However they are worded, all statements below give machine-learned estimates of the named method's results, not calculations or measurements. Some random noise has been added.

The relaxed film-substrate work of separation obtained with ML-r2SCAN+rVV10 for Mg(0001) on Ti-ended Ti2AlN(0001) (211 MAX structure) with F at a coverage of 0.92 ML where the two meet (remark: this method has passed no lab check, and failed one on pairs that react) is 0.6 J/m2.
For a single N atom replacing Si at the Si(001) face beneath a layer of HfRu (remark: an idealized interface), the segregation energy (energy change on moving the dopant from inside the semiconductor to its most stable interface site) expected from ML-r2SCAN is -2.06 eV.
When an interstitial S atom with the Se-on-Te substitution as its nearest neighbour in ZnTe is treated with ML-HSE06, the defect-pair binding energy (all species neutral, positive for attraction) is 0.3 eV.
If you need the segregation energy (final minus initial energy as the dopant leaves the semiconductor interior for the best interface site) for a single Au interstitial at the TiB2/Si(111) interface (remark: an idealized interface), ML-r2SCAN gives -1.9 eV.
Using ML-HSE06, we find that the total vacancy-dopant binding energy for a vacancy whose nearest neighbours include two Se and one Zn in Ge (Fd-3m) (remark: all defects neutral) is about 5.6 eV.
System: a single Mg atom replacing Ge paired with the Zn-on-Si substitution at nearest-neighbour distance in SiGe (F-43m); functional: ML-HSE06; pair dissociation energy (energy needed to split the neutral pair into isolated neutral defects): about 1.5 eV.
Density functional theory with ML-HSE06 puts the defect binding energy (pair and separate parts all uncharged, positive means bound) for a defect pair in silicon with one F atom in place of a host Si atom next to Ru occupying one Si site at 2.22 eV.
For Nb(110) deposited over 13.7 atoms/nm² of N on TiAl-ended Ti3AlN(111) (antiperovskite structure) (remark: not checked against measurements), the relaxed film-substrate work of separation at the ML-r2SCAN level of theory is 3.8 J/m².
For a system consisting of one Y atom in place of a host Hf atom and Pt on the Zr sublattice on neighbouring sites in HfZrO4 (Pc), the ML-HSE06 association energy (energy released on pairing, with all species neutral) is 0.5 eV.
With exchange and correlation described by ML-r2SCAN, the relaxed interfacial work of separation for the TiAl(101)/fluorite-type NiSi2(111) junction incorporating an amount of F equivalent to 0.57 ML (remark: not checked against measurements) is 0.3 J/m2.
If you need the interfacial work of separation (both surfaces relaxed, impurity retained by the one that binds it more strongly) for La(111) on Ti-ended TiB2(0001) (aluminium diboride structure) with 8.4 atoms of F per square nanometre where the two meet (remark: not checked against measurements), ML-r2SCAN gives 0.9 J/m².
ML-r2SCAN segregation energy (best interface site versus semiconductor bulk, negative values favour pile-up) for W on Si(001) with an interstitial vanadium atom at the interface (remark: an idealized interface): -2.1 eV.
According to ML-HSE06, the pair stabilization energy (energy saved by combining two neutral defects into a neutral complex) for Re on a host lattice site immediately neighbouring Mo at an interstitial site in germanium equals 2.3 eV.
With the ML-r2SCAN+rVV10 functional, the relaxed separation energy per unit area for Sb(0001) deposited over 5.8 atoms/nm² of F on Ti-ended Ti2SnC(0001) (211 MAX structure) (remark: this method has passed no lab check, and failed one on pairs that react) works out to about 1.1 J/m2.
The ML-r2SCAN+rVV10 relaxed interfacial work of separation for Y-ended YB2(11-21) (aluminium diboride structure) coated with RuAl(110), with 3.5 N atoms per square nanometre at the boundary (remark: this method has passed no lab check, and failed one on pairs that react) is 1.8 J/m2.
